Learned estimates of DFT results for known or invented materials (not calculations).

crystal & symmetry & functional & estimated band gap E$_g$ [eV] \\
\hline
Y$_3$N$_4$H$_3$ & P2, monoclinic & ML-r²SCAN & 1.68 \\
La$_5$Se$_7$ & C2/m, monoclinic & ML-r²SCAN+rVV10 & 0.00 \\